Calculated results with some random noise added

According to approximate r2SCAN, Cr in interstitial configuration [+3] in ZrSiO4 (zircon-type, unpaired electrons: 3) has a rate-limiting migration barrier (along [0 0 1]) of 1.37 eV.
According to approximate r2SCAN, B_Y bound to a nearest-neighbour Y vacancy carrying total charge -3 in YOF (rhombohedral) (remark: The lowest form's or the saddle's largest moves, in the smaller cell and then in HSE06, add up to over 0.8 Å, so HSE06's value is less sure) has a migration energy (within the (0 0 1) plane) of 2.77 eV.
At the approximate r2SCAN level, interstitial Ru diffusion in BAs (space group F-43m) (zinc-blende, charge 0, unpaired electrons: 2) shows a migration barrier (in all three dimensions) of 2.39 eV.
According to approximate r2SCAN, S on P moving with a neighbouring V_P, q = -2 in GaP (zinc-blende) has an activation energy for migration (in all three dimensions) of 3.18 eV.
According to approximate r2SCAN, Pd_int, q = +2 in wurtzite BeO has a kinetic barrier to long-range diffusion (in all three dimensions) of 0.95 eV.
At the approximate r2SCAN level, mobile interstitial Cl carrying total charge -1 in α-Al2O3 (remark: In r2SCAN a form with the displaced host atom further from the guest, or the host further rearranged, lies up to 0.2 eV below the lowest compact form; The r2SCAN search in 270 sites also met a path whose top is at only about 0.8 eV) shows a migration barrier (in all three dimensions) of 0.97 eV.
At the approximate r2SCAN level, interstitial zirconium diffusion in ZnSe (space group F-43m) (zinc-blende, charge +1, unpaired electrons: 3) (remark: The search reached its limit of time before it had tried every likely hop, so a lower path is likelier than usual; If the spin changes on the way, to 1 unpaired electrons, the barrier in r2SCAN could be as low as 0.78 eV) shows a migration energy (in all three dimensions) of 1.38 eV.
At the approximate HSE06 level, Zn atom at an interstitial site [+2] in bixbyite Y2O3 shows an activation energy for migration (in all three dimensions) of 0.41 eV.
At the approximate r2SCAN level, vacancy-assisted Mn on Au sites (with V_Au) in Au (space group Fm-3m) (fcc) shows a hopping barrier for long-range diffusion (in all three dimensions) of 0.72 eV.
At the approximate r2SCAN level, interstitial Sb atoms, q = +3 in SnO2 (rutile) shows a migration energy (along [1 -1 0]) of 1.35 eV.